interface between Ti5Ge3 and AlSb(001); ML-r2SCAN meta-GGA; interfacial energy σ 0.95 J/m²
interface between W and AlGaAs2(001); ML-r2SCAN meta-GGA; interfacial energy σ 2.07 J/m²
interface between ScRu and CdS(000-1); ML-r2SCAN meta-GGA; interfacial energy σ -1.23 J/m²
ErZn12 on c-BN(001); ML-r2SCAN meta-GGA; interfacial energy σ 4.04 J/m²
interface between TiC and CdTe(001); ML-r2SCAN meta-GGA; interfacial energy σ 0.86 J/m²
interface between ScGe and diamond(110); ML-r2SCAN meta-GGA; interfacial energy σ 3.28 J/m²
PdCoO2 on Ga2AsSb(110); ML-r2SCAN meta-GGA; interfacial energy σ -1.79 J/m²
interface between Nb3Pt and ZnO(10-10); ML-r2SCAN meta-GGA; interfacial energy σ 0.55 J/m²
interface between TiRu and CdSe(10-10); ML-r2SCAN meta-GGA; interfacial energy σ 0.78 J/m²
interface between V3Si and 3C-SiC(001); ML-r2SCAN meta-GGA; interfacial energy σ 2.16 J/m²
La3In on 4H-SiC(000-1); ML-r2SCAN meta-GGA; interfacial energy σ 1.14 J/m²
GdB6 on AlN(10-10); ML-r2SCAN meta-GGA; interfacial energy σ 2.25 J/m²
PtIn2 on O-terminated diamond(111); ML-r2SCAN meta-GGA; interfacial energy σ -1.99 J/m²
interface between MgLa and AlN(10-10); ML-r2SCAN meta-GGA; interfacial energy σ 1.28 J/m²
interface between Fe and β-Ga2O3(100); ML-r2SCAN meta-GGA; interfacial energy σ 3.57 J/m²
interface between Pd3P and AlN(000-1); ML-r2SCAN meta-GGA; interfacial energy σ 1.92 J/m²
interface between NbRh and AlAs(001); ML-r2SCAN meta-GGA; interfacial energy σ 0.63 J/m²
interface between RhPb2 and 6H-SiC(0001); ML-r2SCAN meta-GGA; interfacial energy σ 1.16 J/m²
interface between NbNi3 and In2AsP(001); ML-r2SCAN meta-GGA; interfacial energy σ 0.58 J/m²
interface between YPt2 and InAlP2(001); ML-r2SCAN meta-GGA; interfacial energy σ 0.17 J/m²
interface between Ga and GaP(001); ML-r2SCAN meta-GGA; interfacial energy σ 0.69 J/m²
interface between NbCrN and Ge(001); ML-r2SCAN meta-GGA; interfacial energy σ 0.62 J/m²
interface between TiZn2 and AlN(000-1); ML-r2SCAN meta-GGA; interfacial energy σ 1.62 J/m²
interface between CoAl and Si(001), with B segregated at the interface; ML-r2SCAN meta-GGA; interfacial energy σ 1.02 J/m²